ML-r2SCAN gives PaNiAg4 in P2/m an interband contribution to ε2 at 3 eV of 11.

ML-HSE06 gives GaBiF₅ in P-1 a birefringence of 0.07.

ML-r2SCAN+U gives IrMn₂N₄ in I4₁/amd a bulk modulus B of 212 GPa.

ML-r2SCAN gives La2CrRu3As4 in P-4m2 a compressional wave velocity of 5.0 km s⁻¹.

ML-r2SCAN predicts that Mn₃ScGe₂ in Immm has a product of electrical resistivity ρ and carrier mean free path λ of 27 ×10⁻¹⁶ Ω m².

ML-r2SCAN+rVV10 gives Ba₂ZnP₂ in Cmc2₁ a hole eff. mass (c direction) of 1.1 m₀.

ML-r2SCAN gives SrMg₁₆Zn₅Ag₁₅ in C2/m a real part of the dielectric function at 633 nm of -20.

ML-r2SCAN predicts that RbP₇ in I4₁/acd has an elastic modulus c12 of 8 GPa.

ML-r2SCAN gives Si₇₅B₂₀N₅ glass (remark: a learned potential made the glass) a mean coordination number of 6.

ML-r2SCAN predicts that Pd₈AlSi₁₅ in P4mm has a modulus of elasticity of 106 GPa.

ML-r2SCAN gives Pd6SnIn5 in Immm a Q_LSP (−ε′/ε″) at 633 nm of 0.5.

ML-r2SCAN+U gives SnTi₂WO₈ in Cmmm a band gap pressure coefficient of -7 meV/GPa.

ML-r2SCAN+rVV10 gives Sr₈AsPd₅ in I-4 a ratio of absorption cross-section to particle volume for a small sphere suspended in water at wavelengths of 700 to 1350 nm of 8.2 μm²/μm³.

ML-r2SCAN gives Pu₂H₄Se in R-3m an in-plane (ab) electron effective mass of 6 m₀.

ML-r2SCAN gives CdIn₂Ga₂CuF₁₆ in P2/m a predicted Eg^dir of 1.6 eV.

ML-r2SCAN gives La₂GdGaO₆ in P2₁/c (evaluated at temperature T = 300 K) a phonon thermal conductivity parallel to c of 3.3 W m⁻¹ K⁻¹.